Estimates for ideal, clean interfaces

compound, theory, remark, W_sep [J/m^2]
film of hexagonal ZrB₂(112̄0) on rhombohedral Ba₂NF(101̄4), surrogate r²SCAN+rVV10, this method failed a lab check: work of separation, 1.5
film of trigonal PtSe₂(0001) on trigonal Li₂CeP₂(0001), surrogate r²SCAN+rVV10, this method failed a lab check: work of separation, 0.49
film of hexagonal LaCu₂(101̄1) on hexagonal ZnO(112̄0), surrogate r²SCAN+rVV10, this method failed a lab check: work of separation, 2.03
film of orthorhombic MgGeN₂(100) on rhombohedral RbLaO₂(0001), surrogate r²SCAN+rVV10, -, 0.35
film of antiperovskite Ti₃InN(111) on cubic NaBr(110), surrogate r²SCAN+rVV10, this method failed a lab check: work of separation, 0.66
film of orthorhombic Nb₅B₆(010) on cubic AlP(110), surrogate r²SCAN+rVV10, this method failed a lab check: work of separation, 2.86
film of cubic ZrMo₂(100) on cubic YPt₃(100), surrogate r²SCAN+rVV10, -, 5.31
film of tetragonal MoSi₂(001) on orthorhombic Nb₃B₄(001), surrogate r²SCAN+rVV10, -, 4.81